Approximate values from a learned model for known or invented materials (not first-principles results)

Crystal, Functional, Remark, Result
β-Ga1.5Al0.5O3/β-In0.5Al0.5GaO3 heterojunction grown on β-Al0.5In0.5GaO3(001), an ML model of a dielectric-dependent hybrid + spin-orbit coupling, this method failed a lab check, band offset VBM(β-Al0.5Ga1.5O3) − VBM(β-Al0.5In0.5GaO3) -0.09 eV
YInO3/BaSn0.25Hf0.75O3 heterojunction grown on Sr0.5Pb0.5TiO3(001), an ML model of a dielectric-dependent hybrid + spin-orbit coupling, this method failed a lab check, band offset VBM(YInO3) − VBM(BaHf0.75Sn0.25O3) 0.69 eV
β-Al0.75Ga1.25O3/β-In0.5Ga1.5O3 on β-Al1.5In0.25Ga0.25O3(010), an ML model of a dielectric-dependent hybrid + spin-orbit coupling, this method failed a lab check, band offset VBM(β-Al0.75Ga1.25O3) − VBM(β-In0.5Ga1.5O3) -0.09 eV
β-In0.25Ga1.75O3/β-AlGaO3 on β-In0.25Ga1.75O3(010), an ML model of a dielectric-dependent hybrid + spin-orbit coupling, this method failed a lab check, band offset VBM(β-In0.25Ga1.75O3) − VBM(β-AlGaO3) -0.05 eV
NaTaO3/KNbO3 on BaTiO3(001), an ML model of a dielectric-dependent hybrid + spin-orbit coupling, this method failed a lab check, band offset VBM(NaTaO3) − VBM(KNbO3) -0.19 eV
β-Ga2O3/β-Ga1.75Al0.25O3 heterojunction grown on β-Al1.5In0.25Ga0.25O3(−201), an ML model of a dielectric-dependent hybrid + spin-orbit coupling, this method failed a lab check, band offset VBM(β-Ga2O3) − VBM(β-Al0.25Ga1.75O3) 0.02 eV
SrSnO3/BaTi0.75Hf0.25O3 heterojunction grown on SrTiO3(001), an ML model of a dielectric-dependent hybrid + spin-orbit coupling, this method failed a lab check, band offset VBM(SrSnO3) − VBM(BaHf0.25Ti0.75O3) -0.78 eV
BiLu0.5Sc0.5O3/LaAlO3 heterojunction grown on Ba0.5Sr0.5Hf0.25Sn0.75O3(001), an ML model of a dielectric-dependent hybrid + spin-orbit coupling, this method failed a lab check, band offset VBM(BiSc0.5Lu0.5O3) − VBM(LaAlO3) 0.67 eV
BaSnO3/PbTiO3 heterojunction grown on SrSn0.5Ti0.5O3(001), an ML model of a dielectric-dependent hybrid + spin-orbit coupling, this method failed a lab check, band offset VBM(BaSnO3) − VBM(PbTiO3) -1.74 eV
β-Al0.75In0.5Ga0.75O3/β-Ga0.75Al1.25O3 heterojunction grown on β-Ga2O3(001), an ML model of a dielectric-dependent hybrid + spin-orbit coupling, this method failed a lab check, band offset VBM(β-Al0.75In0.5Ga0.75O3) − VBM(β-Al1.25Ga0.75O3) 0.33 eV
Sr0.5Pb0.5SnO3/SrTi0.25Ge0.75O3 on SrTiO3(001), an ML model of a dielectric-dependent hybrid + spin-orbit coupling, this method failed a lab check, band offset VBM(Sr0.5Pb0.5SnO3) − VBM(SrTi0.25Ge0.75O3) 0.54 eV
NaTaO3/KNb0.5Ta0.5O3 heterojunction grown on KTaO3(001), an ML model of a dielectric-dependent hybrid + spin-orbit coupling, this method failed a lab check, band offset VBM(NaTaO3) − VBM(KTa0.5Nb0.5O3) -0.08 eV
Pb0.5Sr0.5TiO3/KNbO3 heterojunction grown on KTa0.75Sb0.25O3(001), an ML model of a dielectric-dependent hybrid + spin-orbit coupling, this method failed a lab check, band offset VBM(Sr0.5Pb0.5TiO3) − VBM(KNbO3) 0.84 eV
LaScO3/SrZr0.5Sn0.5O3 on Ca0.5Pb0.5Sn0.5Ti0.5O3(001), an ML model of a dielectric-dependent hybrid + spin-orbit coupling, this method failed a lab check, band offset VBM(LaScO3) − VBM(SrZr0.5Sn0.5O3) 0.78 eV
SrSnO3/Na0.5K0.5SbO3 heterojunction grown on CaSnO3(001), an ML model of a dielectric-dependent hybrid + spin-orbit coupling, this method failed a lab check, band offset VBM(SrSnO3) − VBM(K0.5Na0.5SbO3) -0.04 eV
β-Al1.25In0.25Ga0.5O3/β-Al0.25In0.5Ga1.25O3 heterojunction grown on β-Ga2O3(010), an ML model of a dielectric-dependent hybrid + spin-orbit coupling, this method failed a lab check, band offset VBM(β-Al1.25In0.25Ga0.5O3) − VBM(β-Al0.25In0.5Ga1.25O3) -0.28 eV
Pb0.5Ba0.5SnO3/BiScO3 heterojunction grown on Ba0.5Pb0.5Sn0.5Ti0.5O3(001), an ML model of a dielectric-dependent hybrid + spin-orbit coupling, this method failed a lab check, band offset VBM(Ba0.5Pb0.5SnO3) − VBM(BiScO3) -0.81 eV
SrSn0.25Ti0.75O3/PbTiO3 on NdGaO3(001), an ML model of a dielectric-dependent hybrid + spin-orbit coupling, this method failed a lab check, band offset VBM(SrSn0.25Ti0.75O3) − VBM(PbTiO3) -1.38 eV
BiGaO3/K0.5Na0.5Ta0.25Nb0.75O3 heterojunction grown on LaGa0.5Sc0.5O3(001), an ML model of a dielectric-dependent hybrid + spin-orbit coupling, this method failed a lab check, band offset VBM(BiGaO3) − VBM(K0.5Na0.5Ta0.25Nb0.75O3) 0.73 eV
Ag0.5K0.5NbO3/KTaO3 heterojunction grown on KTa0.5Sb0.5O3(001), an ML model of a dielectric-dependent hybrid + spin-orbit coupling, this method failed a lab check, band offset VBM(K0.5Ag0.5NbO3) − VBM(KTaO3) 0.47 eV
PbHfO3/BaTiO3 heterojunction grown on SrTiO3(001), an ML model of a dielectric-dependent hybrid + spin-orbit coupling, this method failed a lab check, band offset VBM(PbHfO3) − VBM(BaTiO3) 0.60 eV
Ca0.5Ba0.5SnO3/Pb0.5Sr0.5ZrO3 heterojunction grown on PbZrO3(001), an ML model of a dielectric-dependent hybrid + spin-orbit coupling, this method failed a lab check, band offset VBM(Ba0.5Ca0.5SnO3) − VBM(Sr0.5Pb0.5ZrO3) -1.43 eV
β-Al1.25In0.5Ga0.25O3/β-Ga1.75In0.25O3 heterojunction grown on β-Al0.25Ga1.75O3(001), an ML model of a dielectric-dependent hybrid + spin-orbit coupling, this method failed a lab check, band offset VBM(β-Al1.25In0.5Ga0.25O3) − VBM(β-In0.25Ga1.75O3) -0.12 eV
CaSnO3/PbSnO3 on BaTiO3(001), an ML model of a dielectric-dependent hybrid + spin-orbit coupling, this method failed a lab check, band offset VBM(CaSnO3) − VBM(PbSnO3) -1.26 eV